Please note that all values here are machine-learned estimates of the indicated method's results, not actual calculations or measurements. Some random noise has been added.

Modelling the Al-Se pair (Al_i–Se_F) in cubic CaF2 (calcium difluoride) (No. 225) with ML-estimated HSE06, one finds that the E_bind (isolated defects minus complex) for neutral defects is 6.5 eV.
The ML-estimated r2SCAN number for the segregation energy (negative when the best interface site is more stable than a site inside the semiconductor) of S at an interstitial site at the interface between TiAl and Ge(111) (remark: an idealized interface) is -1.30 eV.
The dopant segregation energy (best interface site relative to the semiconductor interior, negative if the interface is preferred) obtained with ML-estimated r2SCAN for a single Ta interstitial located at the SiGe(100)/a-Ti0.6Zn0.4O1.6 boundary (remark: an idealized interface; a learned potential made the glass) is about -2.0 eV.
Our ML-estimated HSE06 estimate of the binding energy E_b (energy released on pairing) for neutral pair from neutral constituents for the vacancy–Cu complex (v_{Ge}–Cu_{i}) in diamond-cubic Ge (Fd-3m) is 3.03 eV.
With exchange and correlation described by ML-estimated HSE06, the association energy (energy cost of separating the pair) for neutral defects for the Mg–Zr complex (Mg_In–Zr_i) in indium phosphide (InP) is about 1.7 eV.
If you need the energy of segregation (dopant at the optimal interface site minus dopant in the semiconductor) for the Mo2C (ζ-Fe2N type)/SiGe(100) heterointerface hosting S at an interstitial site (remark: an idealized interface), ML-estimated r2SCAN gives -2.4 eV.
The binding energy of the complex (neutral pair from neutral constituents, positive = bound) for Y substituting for La adjacent to the Pd interstitial in hexagonal lanthanum(III) oxide, according to ML-estimated HSE06, is 1.30 eV.
The ML-estimated r2SCAN+rVV10 prediction for the relaxed work of separation of NiAl(110) bonded to rutile-type MgF2(100) with an amount of Mg equivalent to 0.58 ML in between (remark: this method failed a lab check: a work of adhesion's change between two substrates) is 0.6 J/m2.
The ML-estimated r2SCAN value of the relaxed separation work (lower of the values for leaving the impurity on the film or on the substrate) for the CuZn(110)/TaN(001) (rock salt type) junction incorporating Al impurities at 1.0e15 cm⁻² (remark: not checked against measurements) is 1.94 J/m2.
If you need the relaxed adhesion energy (work per area to split the interface, minimized over which surface keeps the impurity) for the Cu(111)/Al2O3(0001) (corundum type) junction incorporating B at a dose of 1.2e15 cm^-2 (remark: not checked against measurements), ML-estimated r2SCAN gives about 0.79 J/m2.
Note on Ag(111) in contact with molybdenum disilicide-type MoSi2(001) across an interface containing O at a coverage of 1/2 ML (remark: this method has passed no lab check, and failed one on pairs that react): work of separation with ML-estimated r2SCAN+rVV10 is about 0.42 J/m2.
